README: all listed values are machine-learned estimates of what the stated method would give and should not be cited as calculations or measurements. Some random noise has been added.

We report the surrogate HSE06 binding energy E<sub>b</sub> (neutral pair from neutral constituents, positive = bound) for the Zr–Te complex (Zr<sub>i</sub>–Te<sub>Se</sub>) in zincblende ZnSe (F-43m, no. 216) as 0.9 eV.
For the pairing energy for neutral defects (positive means attraction) of S on N's site next to interstitial H in wurtzite GaN (P63mc), surrogate HSE06 yields 1.29 eV.
With the surrogate HSE06 functional, the binding energy (positive if they attract) (between neutral defects) for the P–N complex (P_Zr–N_O) in monoclinic ZrO2 works out to about 4.05 eV.
Surrogate HSE06 predicts the binding energy (positive if they attract) (between neutral defects) for interstitial Ru next to interstitial Sc in zinc-blende ZnSe (F-43m) to be 1.7 eV.
For Pd at a site normally held by W in the first coordination shell of Cr substituting for W in 1L WSe2, the surrogate HSE06 pair dissociation energy (energy needed to split the neutral pair into isolated neutral defects) is 1.0 eV.
Note that the surrogate HSE06 complex binding energy (sum of the two neutral formation energies minus that of the neutral pair) for Te on the S sublattice directly beside an added Ti atom on top of the layer in 1L WS2 is 0.03 eV.
With exchange and correlation described by surrogate HSE06, the pair binding energy (neutral defects, > 0 is attractive) for Ru on In's site next to interstitial B in bixbyite In2O3 (Ia-3) is 0.52 eV.
Surrogate HSE06 | Au on Al's site next to Au on La's site in rhombohedral LaAlO3 (R-3c) | complex binding energy for neutral defects (isolated defects minus complex) | 1.23 eV
As for a complex of one Mo atom adsorbed on the sheet and Ni on the W sublattice at nearest-neighbour separation in 1L WS2 (remark: all defects neutral), the defect-pair binding energy with surrogate HSE06 comes out at about 5.4 eV.
The short answer is that the surrogate HSE06 binding energy (positive if they attract) (between neutral defects) for a defect pair of an interstitial gold atom and an interstitial ruthenium atom (Au_i–Ru_i) in cubic BAs is 1.4 eV.
